# A fitted model's guesses for real and hypothetical materials (not simulated directly)

## a-TiO₂-ZrO₂ (27 mol% ZrO₂, balance TiO₂)
ML-r2SCAN results
remark: a learned potential made the glass
static dielectric constant: 29

## MgSiS3 (C2/c), at 300 K
ML-r²SCAN+rVV10 results
isotopically pure lattice thermal conductivity: 5 W/(m K)

## monoclinic SnBa₂As₂ (#14)
ML-r²SCAN+rVV10 results
electron effective mass: 0.6 electron masses

## tetragonal Pd₄Fe₅ (#139)
ML-r2SCAN results
plasma frequency: 5.8 eV

## trigonal Ta₃La₄PO₁₆ (#143)
ML-r2SCAN results
electron effective mass: 4 electron masses

## a-Ge₇₁Se₂₃Si₆
ML-r²SCAN with HSE06's shift results
remark: a learned potential made the glass; this method failed a lab check
estimated Tauc gap: 0.5 eV

## hexagonal trisodium arsenide (Na₃As) (#185), (101̄0) facet
ML-r²SCAN+rVV10 results
surface energy: 0.4 J/m²

## amorphous Ge50Fe24La20Si6 oxide
ML-r2SCAN results
remark: a learned potential made the glass
static dielectric constant: 12